Calculated results with some random noise added

We ran approximate HSE06 on the +2 state of Fe interstitial in β-Ga2O3 (unpaired electrons: 4) and found that its hopping barrier for long-range diffusion (along [0 1 0]) is 0.58 eV.
When mobile interstitial Ta in the +5 charge state in Sc2O3 (bixbyite) is calculated with approximate r2SCAN (remark: r2SCAN's barrier changed by -0.33 eV from the smaller supercell to the larger, so it may not be converged in the cell's size), the energy barrier for diffusion (excluding formation) (in all three dimensions) is 3.37 eV.
When Na_i(+1) in TiO2 (rutile) is calculated with approximate r2SCAN, the long-range migration barrier (along [0 0 1]) is 0.17 eV.
We ran approximate r2SCAN on N atom at an interstitial site in charge state -1 in CaF2 (space group Fm-3m) (fluorite-type, unpaired electrons: 2) and found that its kinetic barrier to long-range diffusion (in all three dimensions) is 0.44 eV.
When diffusing La interstitials carrying total charge +3 in Si (space group Fd-3m) (diamond-cubic) is calculated with approximate HSE06 (remark: At the highest saddle the closed shell isn't the lowest electronic state; If the spin changes on the way, to 2 unpaired electrons, the barrier in r2SCAN could be as low as 0.94 eV; If the spin changes on the way, to 2 unpaired electrons, the barrier in HSE06 could be as low as 1.17 eV), the rate-limiting migration barrier (in all three dimensions) is 1.36 eV.
We ran approximate r2SCAN on mobile interstitial N, q = -3 in HfSiO4 (space group I41/amd) (zircon-type) and found that its migration barrier (along [0 1 0]) is 1.92 eV.
When Zn on the Mo site paired with a Mo vacancy in Mo (bcc) is calculated with approximate r2SCAN, the long-range migration barrier (in all three dimensions) is 1.11 eV.
When the interstitial Ge atom with charge +2 in Si3N4 (space group P63/m) (β-phase) is calculated with approximate HSE06, the rate-limiting migration barrier (along [0 0 1]) is 0.2 eV.